Estimates, from a fitted model

Columns: ML-estimated Debye temperature [kelvin]; ML-estimated atomic volume Ω [Å³]; ML-estimated modulus of compression [GPa]; ML-estimated formation energy [eV/atom]
Ho3Ga2: 236 25 64 -0.62
BiF13: 167 15.2 10 -0.75
Na3Te: 215 30 19 -0.8
BaNa2Hg2O4: 211 17.6 46 -1.5
GaGePd: 274 16.3 120 -0.45
Li2Pt3Si: 271 13.7 160 -0.72
EuPtN2: 306 13.7 160 -0.66
RbCr0.03Co0.97F3: 387 14.3 77 -2.7
Pnma Pt0.8Co0.2Sb2S4: 211 22 36 -0.35
Er2PtC2: 301 15.9 140 -0.72
P63/mmc GdFe: 241 21 60 -0.06
NaBi(RuO3)2: 396 11.8 160 -1.3
Ni6W6N: 413 12.4 340 -0.12
Ce2Re3Ge5: 268 18.5 140 -0.50
Li0.88Nb3O0.53N3.47: 470 10.8 230 -1.3
Zr2Fe0.7Si4Ru2.3: 465 14.6 190 -0.8
Y0.97Ce0.03: 235 33 41 -0.08
ScCo0.3Ni1.7SbO6: 557 10.8 190 -2.1
CuIr2Te3.82S0.18: 159 23 80 -0.27
Fm-3m Pd2GeSb: 201 17.5 110 -0.46
NiSb3: 239 23 90 -0.17
P21/m TaMn0.738Fe0.492Te3: 166 25 37 -0.41
I-43d Pr3As4: 266 25 80 -1.4
CaOs4As12: 350 18.3 140 -0.35
CoTe: 266 17.9 80 -0.20
F-43m VAsPd: 277 15.0 140 -0.44
P4_2/nmc B4Rh4La: 480 12.3 220 -0.60
MgTaAg: 275 18.1 110 0.03
K0.4Ba0.6Pb2: 122 35 27 -0.45
Ta0.2Mn2.8: 426 12.5 140 -0.07
R-3m K0.8Na0.2Sn2As2: 199 28 35 -0.33
YTe2Co3: 266 18.3 80 -0.54